Neural-network predictions for known or invented materials (not simulated directly):

Calculations on P on Ge's site in CdGeP2 (space group I-42d) with ML-HSE06 hybrid DFT (remark: further charges may be stable) yield a (0/+1) donor level above the valence band of 1.59 eV.